Approximate values from a learned model for materials that may not exist (not simulated directly):

compound, space group, case, theory, energy of formation [eV]
Ti₇NbN₈, Fm-3m, "neutral Nb vacancy defect (v_Nb), Nb-rich regime", ML-r2SCAN, 1.4